{"formula": "orthorhombic Pr2Ni2Cu(131) surface", "sg": "Cmce, #64", "xc": "ML-GGA-PBEsol", "work function φ [eV]": 3.2}
{"formula": "hexagonal ScCuZn(21-30) surface", "sg": "P6_3/mmc, #194", "xc": "ML-r²SCAN", "work function φ [eV]": 3.8}
{"formula": "cubic ZrNb3C4(211) surface", "sg": "Pm-3m, #221", "xc": "ML-GGA-PBEsol", "work function φ [eV]": 3.5}
{"formula": "tetragonal TaFe4Re3Si3Pt8(112) surface", "sg": "P-4m2, #115", "xc": "ML-r²SCAN", "work function φ [eV]": 4.9}